Estimated by a model fitted to DFT

We ran ML-HSE06 on a defect pair of interstitial Fe and Cl substituting for Te in cubic ZnTe (remark: shallow levels aren't counted) and found that its (2+/+) charge transition level above the VBM is 0.49 eV.